Machine-learning estimates, not calculations

## anatase TiO2 (I41/amd), Fe on Ti's site next to Ga on Ti's site
ML-DFT-HSE06 results
remark: shallow levels aren't counted
(2-/3-) defect level above the top of the valence band: 3.58 eV

## bixbyite indium oxide (Ia-3), chromium–fluorine defect pair (Crᵢ–Fᵢ)
ML-DFT-HSE06 results
binding energy for Crᵢ³⁺ + Fᵢ⁻ → (Crᵢ–Fᵢ)²⁺ (energy cost of separating the pair): 1.31 eV